ML-DFT-r2SCAN gives the interchange of one Si atom and one Nb atom in Nb5Si3 (I4/mcm, No. 140) (charge: 0) a swap energy ΔE_swap for two nearby atoms of 4.1 eV.
ML-DFT-r2SCAN predicts that a neutral Si vacancy in RaSiO3 (C2/c) (Si-rich) has a defect formation energy of 12.3 eV.
ML-DFT-HSE06 gives Hf5ScSi4 (Amm2, No. 38) a predicted bandgap energy of 0.0 eV.
ML-DFT-r2SCAN predicts that Zn4SbTe2I (I-42m) has a ΔHf of -0.4 eV atom⁻¹.
ML-DFT-r2SCAN gives Y2Al2Te3O3 (Pnnm) an electronic dielectric permittivity εel (r2SCAN meta-GGA) of 6.4.
ML-r2SCAN+rVV10 with HSE06 band edges gives Fm-3m Mg2Sn(111) on P-4m2 Si3Ge(110) [diamond structure (100)] a barrier height for holes going from Mg2Sn to Si3Ge of 0.3 eV.
ML-DFT-r2SCAN predicts that a dilute Sc solute in Bi (Fm-3m) has a heat of solution ΔH_sol from the pure element of -0.7 eV.
ML-DFT-r2SCAN gives AlMg (I41/amd, No. 141) a predicted bandgap energy of 0.0 eV.
ML-r2SCAN+rVV10 with HSE06 band edges predicts that the Mo2GaC(10-10)/cubic CdSe(110) interface (remark: this method failed a lab check) has a barrier height ΦBn of -0.2 eV.
an ML model of a dielectric-dependent hybrid + SOC predicts that β-Al0.25In0.25Ga1.5O3/β-AlIn0.25Ga0.75O3 on β-Al0.5Ga1.5O3(010) (remark: this method failed a lab check) has a barrier height for holes going from β-Al0.25In0.25Ga1.5O3 to β-AlIn0.25Ga0.75O3 of 0.1 eV.
ML-r2SCAN+rVV10 gives amorphous hafnium zirconium oxynitride (Zr/(Hf+Zr) = 0.21, N/(N+O) = 0.49) (remark: a learned potential made the glass) an elastic modulus (E) of 163 GPa.
ML-r2SCAN+rVV10 with HSE06 band edges gives a F atom occupying a Se lattice site in BiOSe (I4/mmm, No. 139) (remark: further charges may be stable) a (+/0) thermodynamic transition level above the valence band edge of 0.7 eV.
ML-DFT-HSE06 predicts that a Ti-site vacancy in TiGaO3 (P4mm, No. 99) (remark: further charges may be stable) has a (+/0) thermodynamic transition level above the valence band edge of 0.5 eV.
ML-r2SCAN+rVV10 with HSE06 band edges gives As(01-12)/single-layer ZrNCl (remark: this method failed a lab check) a barrier height ΦBn of 0.2 eV.
ML-r2SCAN with HSE06 band edges gives the interface between Nb5Si3 and InGaP2(110) (remark: this method failed a lab check) a barrier height ΦBn of 0.8 eV.
ML-r2SCAN+rVV10 with HSE06 band edges predicts that CuZn(110)/single-layer MoSi2N4 (remark: this method failed a lab check) has a barrier height ΦBn of 0.9 eV.
ML-r2SCAN+rVV10 predicts that ZnHgTe2 (P-4m2, No. 115) has a direction-averaged phonon thermal conductivity of the isotopically pure crystal at 300 K from the Boltzmann transport equation with r2SCAN of 1.5 W/m·K.
ML-DFT-r2SCAN gives amorphous In0.38Sn0.27Al0.26Zn0.09O1.59 (remark: a learned potential made the glass) a DC dielectric constant of 14.
ML-r2SCAN+rVV10 predicts that amorphous Si71Cu19Al10 oxide (remark: a learned potential made the glass) has a ρ of 2.6 g/cm^3.
ML-r2SCAN+rVV10 gives bilayer YSe3 (remark: this method failed a lab check) an interfacial work of separation of 0.37 J/m^2.
ML-HSE06 + SOC predicts that the InAs/AlAs1−xSbx (x = 0.25) interface, (001) orientation, at the in-plane lattice constant of AlAs0.375P0.625 (remark: this method failed a lab check) has a barrier height for holes going from InAs to AlAs0.75Sb0.25 of 0.4 eV.
ML-r2SCAN+rVV10 predicts that the (10-14) face of AuFrH2 (R-3m, No. 166) has a VBM depth below vacuum of 4.2 eV.
ML-r2SCAN and r2SCAN+rVV10 gives TiHf2Se6 (C2/m, No. 12) a high-frequency relative permittivity of 12.
ML-DFT-r2SCAN gives the (001) surface of LaVRhGe2 (I-4m2) a WF of 2.2 eV.
ML-DFT-r2SCAN predicts that amorphous Al46Cu28Mg16La10 oxide (remark: a learned potential made the glass) has a DC dielectric constant of 12.
an ML model of a learned potential gives amorphous Ge65Ti35 oxynitride with 39% N a ρ of 4.1 g/cm^3.
ML-DFT-HSE06 predicts that a F atom occupying an O lattice site in In2Ge2O7 (Fd-3m, No. 227) (remark: further charges may be stable) has a (+/0) thermodynamic transition level above the valence band edge of 3.1 eV.
ML-r2SCAN+rVV10 gives K and Te on each other's sites in K3YPu2Te6 (C2/m) (charge: 0) a swap energy ΔE_swap for two nearby atoms of 4.1 eV.
ML-r2SCAN+rVV10 predicts that amorphous Ti78Ni22 oxynitride with 11% N (remark: a learned potential made the glass) has a ρ of 4.3 g/cm^3.
ML-r2SCANh predicts that ScGaHfO5 (P-1) has a predicted bandgap energy of 5.5 eV.
ML-r2SCAN+rVV10 gives InSbS3(001) with a BaH2(100) overlayer (remark: this method failed a lab check) a separation work of 0.6 J/m^2.
ML-DFT-r2SCAN predicts that Ge2SeO4F2 (C2/c, No. 15) (remark: without LO-TO splitting) has a highest-frequency Γ mode without LO–TO splitting of 913 cm⁻¹.